Task: estimate the ML-r2SCAN+rVV10 with HSE06 band edges result for N on O's site in Bi2S6O21 [P-1] (remark: further charges may be stable).
Answer: acceptor ionization energy (0/−) 1.98 eV

Q: What does ML-r2SCAN give for H22C27SN4O6 [P-1, triclinic] (remark: without LO-TO splitting)?
A: The highest optical phonon frequency at Γ is 3357 cm⁻¹.

Task: estimate the ML-r2SCAN+rVV10 result for Cs3Ba2Ir6B6 [I4/mmm, tetragonal].
Answer: B0 39.8 GPa

Q: What does ML-HSE06 with spin–orbit coupling give for the junction between InxGa1−xSb (x = 0.75) and MgSe1−xTex (x = 0.9375), strained to Zn0.5Cd0.5Te (001) (remark: this method failed a lab check)?
A: The valence band offset ΔEv (positive if lower in the second layer) is 1.53 eV.

Task: estimate the ML-r2SCAN result for crystalline AlNb on amorphous Al2O3 with 2 O/nm² between them (remark: a learned potential made the glass).
Answer: unrelaxed work of separation 2.23 J/m^2

Task: estimate the ML-r2SCAN result for a (111) slab of Fe2Rh3 [C2/m, monoclinic].
Answer: work function Φ 4.43 eV

Task: estimate the ML-r2SCAN with HSE06 band edges result for Y on Mg's site in MgBeSi2P4 [I-4] (in the growth that favours it most) (remark: further charges may be stable).
Answer: energy of defect formation with the Fermi level at the gap centre 1.86 eV

Task: estimate the ML-G0W0 with spin-orbit coupling result for Ca6SbAs3 [Cmc21, orthorhombic].
Answer: estimated E_gap 1.79 eV

Task: estimate the ML-r2SCAN result for K2Ti4O7(OH) [Pc, monoclinic].
Answer: estimated E_gap 0.19 eV

Task: estimate the ML-HSE06 result for K2BaCaS3 [Pmc21, orthorhombic].
Answer: estimated E_gap 3.57 eV

Q: What does ML-r2SCAN with HSE06 band edges give for F on O's site in Cs4MnCr3Cl4O12 [P3] (remark: further charges may be stable)?
A: The (+/0) charge transition level above the VBM is 1.39 eV.

Q: What does ML-r2SCAN+U give for BaCaNiF7 [P21/c, monoclinic]?
A: The CBM effective mass is 20.6 m_e.

Task: estimate the ML-r2SCAN result for CaAgGa3 [Cmcm, orthorhombic].
Answer: Drude plasma energy ħΩ_p 5.35 eV

Q: What does ML-r2SCAN with HSE06's shift give for (Ti0.59Hf0.31Te0.1)O2 glass (remark: a learned potential made the glass; this method failed a lab check)?
A: The estimated optical band gap Eg from the Tauc plot is 3.97 eV.

Q: What does ML-HSE06 with spin–orbit coupling give for the junction between Si and GaAs, strained to InP (001) (remark: this method failed a lab check)?
A: The valence band offset ΔEv (positive if lower in the second layer) is -0.08 eV.

Q: What does ML-r2SCAN give for a (011) slab of HfFe6Ga6 [Immm, orthorhombic]?
A: The γ_surf is 1.90 J/m^2.

Q: What does ML-r2SCAN+U give for Sb2AsAlO6 [R3, rhombohedral]?
A: The ΔEf is -1.84 eV/atom.

Q: What does ML-r2SCAN+U give for Fe and V on each other's sites in FeVO3 [Pnma] (charge: 0)?
A: The defect formation energy E_form of a closely spaced antisite pair is 0.57 eV.

Q: What does ML-r2SCAN+rVV10 with HSE06 band edges give for 1L ZrS3 contacted by Td-WTe2 (remark: this method failed a lab check)?
A: The Schottky barrier Φn is 0.20 eV.

Task: estimate the ML-r2SCAN result for Se-Te-Si glass (17 at.% Te and 11 at.% Si, balance Se) (remark: a learned potential made the glass).
Answer: zero-frequency dielectric constant 11.3

Task: estimate the ML model of a learned potential result for silicon magnesium yttrium titanium oxide glass (Si0.48Mg0.25Y0.22Ti0.05O1.64).
Answer: mass density (ρ) 3.23 g/cm3

Q: What does ML-r2SCAN give for Cs6Rb4Sn3Ge2O15 [Cmcm, orthorhombic]?
A: The CBM effective mass is 0.44 m_e.

Q: What does ML-r2SCAN+rVV10 give for 1L ZrNCl contacted by As (01-12)?
A: The unrelaxed work of separation W_sep is 0.27 J/m^2.

Q: What does ML-r2SCAN+rVV10 give for Si19.2Hf15.3B4.7O30.4N30.4 glass (remark: a learned potential made the glass)?
A: The formation energy E_f is -2.18 eV/atom.

Q: What does ML-r2SCAN+rVV10 give for silicon gallium yttrium niobium oxide glass (Si0.49Ga0.36Y0.1Nb0.05O1.795) (remark: a learned potential made the glass)?
A: The mass density (ρ) is 3.51 g/cm3.

Task: estimate the ML-r2SCAN+rVV10 result for Ga-Se-Te glass (31 at.% Se and 24 at.% Te, balance Ga) (remark: a learned potential made the glass).
Answer: modulus of elasticity 38.0 GPa

Q: What does ML-r2SCAN with HSE06 band edges give for an Y_i center in Y3BiO6 [Pm, monoclinic] (in the growth limit that most favours this defect) (remark: further charges may be stable)?
A: The energy of defect formation with the Fermi level at the gap centre is 4.84 eV.

Q: What does ML-r2SCAN with HSE06 band edges give for a F_i center in Cu3PdAuF12 [C2/m, monoclinic] (remark: further charges may be stable)?
A: The acceptor ionization energy (0/−) is 1.37 eV.

Task: estimate the ML-HSE06 result for N on O's site in SrCa2O3 [P-3m1] (remark: further charges may be stable).
Answer: acceptor ionization energy (0/−) 2.49 eV

Task: estimate the ML-r2SCAN result for a (100) slab of Ag2CdSnSe2S2 [C2, monoclinic].
Answer: γ_surf 0.27 J/m^2

Task: estimate the ML-r2SCAN+rVV10 with HSE06 band edges result for Ag (001) on an olivine-type Mg2SiO4 (100) substrate.
Answer: Schottky barrier Φn 3.52 eV

Q: What does ML-r2SCAN give for a (112) slab of La2Pt4CuZn3 [P-4m2, tetragonal]?
A: The work function Φ is 3.75 eV.